At the ML-r2SCAN level, potassium rubidium indium fluoride (KRb2InF17) [Ama2] shows a birefringence Δn of 0.138.
At the ML-HSE06 level, YBi2O4Cl [P4/mmm] shows a birefringence Δn of 0.147.
At the ML-HSEsol, of the electrons alone, at long wavelengths level, Tl2SBr2Cl4 [I4/m] shows a birefringence Δn of 0.188.
According to ML-HSE06, Zn2SnGeTe4 [I-4] has a birefringence Δn of 0.102.
At the ML-HSE06 level, Ba6TeSe5 [C2/m] shows a birefringence Δn of 0.000.
According to ML-HSE06, strontium scandium sulfide (SrSc2S4) [Pnma] has a birefringence Δn of 0.099.
At the ML-HSE06 level, Gd3Ga5O12 garnet shows a birefringence Δn of 0.000.
According to ML-r2SCAN and r2SCAN+rVV10, cesium rubidium mercury chloride (CsRbHg2Cl6) [C2/m] has a birefringence Δn of 0.128.
At the ML-r2SCAN level, CaGa2SiO6 [C2] shows a birefringence Δn of 0.040.
At the ML-HSE06 level, Ga2Ge2O7 [C2/c] shows a birefringence Δn of 0.028.
According to ML-HSE06, Ba3LaCuAs4 [Pc] has a birefringence Δn of 0.419.
According to ML-r2SCAN0, of the electrons alone, at long wavelengths, La5Zr2H3O13 [Cmce] has a birefringence Δn of 0.032.